| formula | symmetry | system | functional | remark | result |
|---|---|---|---|---|---|
| Nd₄Bi₂TeO₁₂(0001) | P3̄1m, #162 | from the bulk band edges | ML-r²SCAN | 4f levels left out | IP 4.99 eV |
| MgSiMn₂(1 0 2) | P4₂/mmc, #131 | - | ML-r²SCAN | - | work function φ 3.83 eV |
| AuCd | P4/mmm, #123 | - | ML-PBEsol | - | electron-phonon resistivity at 300 K 6.2 micro-ohm cm |
| Sr₁₀Sn₉Pd₁₀Pb₆ | C2/m, #12 | - | ML-r²SCAN | - | ΔEf -0.70 eV/atom |
| K₂Be₂SnF₈ | R3̄m, #166 | - | ML-r²SCAN | - | electron effective mass 1.48 m_0 |
| marcasite-type CuSe₂(001) on cubic C(110) | - | - | ML-r2SCAN+rVV10 | this method failed a lab check | interface separation energy 1.94 J/m² |
| Zn0.25Cd0.75Se/Hg0.6875Cd0.1875Mg0.125S0.875Se0.125 on Cd0.375Mg0.625S0.125Se0.6875Te0.1875(001) | - | - | ML-HSE06 + spin-orbit coupling | this method failed a lab check | valence band offset ΔEv (positive if lower in Hg₀.₆₈₇₅Cd₀.₁₈₇₅Mg₀.₁₂₅S₀.₈₇₅Se₀.₁₂₅) 0.00 eV |
| NaNiInF6 | P-31c | - | ML-r2SCAN+U | - | electron effective mass 0.62 m_0 |
| CrB/AlN(0001̄) interface | - | - | ML-r2SCAN with HSE06 band edges | this method failed a lab check | n-type Schottky barrier height 2.34 eV |
| FeScGaAlN₄ | P2₁, #4 | Al on the Fe site (Al(Fe)) | ML-r2SCAN with HSE06 band edges | further charges may be stable | ε(-1/0) − Ev 3.09 eV |
| orthorhombic Sc₂Se₃(001) on tetragonal Hf₃Ge₂(100) | - | - | ML-r2SCAN+rVV10 | this method failed a lab check | interface separation energy 1.86 J/m² |
| NaMnAs₂O₇ | C2, #5 | - | ML-r2SCAN+U and HSE06 | - | electronic part of the relative permittivity (εel) 3.40 |